Estimates, from a fitted model

# ML-estimated lattice thermal conductivity [W/mK]; ML-estimated ΔH_f [eV atom⁻¹]; ML-estimated Debye temperature θ_D [K]; ML-estimated thermal conductivity [W/m·K]
LaNaSb₂ (P4/nmm): 1.70 -0.9 220 10.6
CaSi0.95Ge0.05Bi: 1.73 -0.52 230 9.1
BaTl₂Se₂ (Pnma): 0.76 -1.1 140 0.69
Ag₂BeGeO₄: 1.34 -1.5 320 1.75
HfSbO: 6.8 -2.0 290 12.5
NbGa3Ag4Hg6O15: 1.05 -1.1 210 1.11
Ba0.92Ru4Sb9.632Sn2.408: 1.81 -0.34 260 1.86
BaAl₂SnS₆: 1.69 -1.4 260 0.89
Ba5Al2Sb6: 0.79 -1.0 190 0.92
Mg₀.₉₈Cu₀.₀₂O: 29.2 -3.1 910 26.9
Ba₄SnP₄: 1.24 -1.1 230 0.99
Ta0.81CoSb0.95As0.05: 3.00 -0.33 330 3.65
NbAs₂Cu₆: 2.29 -0.17 300 14.0
Eu₀.₉₄Ru₄In₃.₀₂Sb₉.₀₆: 1.61 -0.35 240 1.83
Ag0.0095Cu0.0005Bi2Te3: 1.03 -0.16 160 1.45
AgSe: 0.62 -0.10 150 2.35
MgBi₂Te₄ (Pnma): 0.81 -0.40 170 0.89
ZnLi2SnTe4: 2.43 -0.63 180 2.56
Sr8DyTlP4S4: 1.28 -1.7 270 1.00
Te6Ge5: 1.39 -0.18 190 3.45
LuPd₀.₈Co₀.₂Mo: 6.0 -0.39 240 13.8
LiFeS₂: 5.1 -0.9 290 7.7
MgBa2HgSe4: 0.61 -1.6 190 0.56
SrBe₂As₂: 10.6 -0.74 390 8.7
Nb₃Ge₃P₃Ru₅: 6.1 -0.68 350 5.6
ScGeGa: 6.3 -0.64 370 22.8
Ge₀.₁₉₈Si₀.₇₉₂Ti₀.₀₂O: 7.4 -2.2 470 5.6
Gd3Nb3Sb4: 2.88 -0.8 240 6.2
FeYSeO: 3.52 -2.1 280 2.87
Na₇NbP₄: 1.36 -0.61 310 1.96
Y2SeTe: 5.3 -1.9 230 11.1
Yb₀.₉₄Sb₁₁.₈₂₈₆Fe₄Sn₀.₂₄₁₄ (Im3̄): 1.21 -0.19 290 1.48